Estimated by a model fitted to DFT

| formula | symmetry | case | theory | remark | result |
|---|---|---|---|---|---|
| wurtzite GaN | P63mc | As on Ga's site next to Zn on Ga's site | surrogate HSE | - | complex binding energy (energy cost of separating the pair) for (As_{Ga}-Zn_{Ga})• formed from As_{Ga}•• + Zn_{Ga}′ 1.05 eV |
| zincblende gallium arsenide | - | pair made of Ga-site Ag and an interstitial Ni atom (Ag_{Ga}–Niᵢ) | ML-HSE | shallow levels aren't counted | ε(-/0) − Ev 0.66 eV |